Rough figures, taken from calculations and perturbed at random

monoclinic HfO₂, (Ta_Hf–Nᵢ) defect complex; approximate HSE06 (remark: Ta_Hf–N_i(-2) can rearrange into a lower defect; Ta_Hf–N_i can rearrange into a lower defect); triple acceptor level (2−/3−) above Ev: 5.48 eV
4H-SiC (P63mc), Al on Si's site next to N on C's site; approximate HSE06; binding energy (neutral defects, positive means attraction): 4.23 eV
fluorite CaF₂, (La_Ca–La_Ca) defect complex; approximate HSE06; binding energy (La_Ca (q = 0) + La_Ca (q = +1) ⇌ (La_Ca–La_Ca) (q = +1), positive means attraction): 0.59 eV
α-Al₂O₃, (Cl_O–Y_Al) defect complex; approximate HSE06 (remark: the host may rearrange around Cl_O–Y_Al(-1)); transition level (+/−) below Ec: 0.22 eV